Estimates for ideal, clean interfaces

{"compound": "Cr(110) on SiO2(001) (α-cristobalite structure)", "method": "ML-estimated r2SCAN+rVV10", "remark": "this method failed a lab check: a work of adhesion's change between two substrates", "W_sep [J m⁻²]": 2.5}
{"compound": "film of Cd (0001) on BaO (001)", "method": "ML-estimated r2SCAN+rVV10", "remark": "this method failed a lab check: a work of adhesion's change between two substrates", "W_sep [J m⁻²]": 0.7}
{"compound": "Mo(110) on Si-ended V3Si(111) (A15 structure)", "method": "ML-estimated r2SCAN+rVV10", "remark": "this method has passed no lab check, and failed one on pairs that react", "W_sep [J m⁻²]": 4.5}
{"compound": "film of Hf (0001) [P6_3/mmc] on ZrGe2 (010) [Cmcm]", "method": "ML-estimated r2SCAN+rVV10", "W_sep [J m⁻²]": 4.5}